Values estimated by a neural network for real and hypothetical materials (not simulated directly):

ML-r2SCAN with HSE06's shift predicts that amorphous silicon boron yttrium oxynitride (B/(Si+B+Y) = 0.35, Y/(Si+B+Y) = 0.08, N/(N+O) = 0.24) (remark: a learned potential made the glass; this method failed a lab check) has an estimated band gap energy by the Tauc method of 5.40 eV.
ML-r2SCAN with HSE06's shift gives amorphous Al79Ni21 oxide (remark: a learned potential made the glass; this method failed a lab check) an estimated band gap energy by the Tauc method of 4.66 eV.
ML-r2SCAN with HSE06's shift predicts that amorphous Fe85O15 oxide (remark: a learned potential made the glass; this method failed a lab check) has an estimated band gap energy by the Tauc method of 3.80 eV.
ML-r2SCAN with HSE06's shift gives a-Al0.76Y0.13Si0.08P0.03O1.57 (remark: a learned potential made the glass; this method failed a lab check) an estimated band gap energy by the Tauc method of 6.00 eV.